Estimated by a model fitted to DFT

Q: What does ML-predicted HSE06 give for an extra, interstitial O atom beside a Cl_i interstitial in corundum (Al2O3) (remark: shallow levels aren't counted)?
A: The (0/-1) level measured from the valence band maximum is 3.91 eV.

Task: estimate the surrogate HSE06 result for Se on O's site next to Sr on La's site in rhombohedral LaAlO3 (remark: shallow levels aren't counted).
Answer: +3/+1 level relative to the VBM 0.85 eV

Task: estimate the ML-predicted HSE06 result for substitutional Sb on the In sublattice paired with an O vacancy in c-In2O3.
Answer: binding energy for all-neutral constituents 0.27 eV

Q: What does ML-r2SCAN give for W interstitial [+6] in wurtzite GaN?
A: The diffusion barrier is 2.07 eV.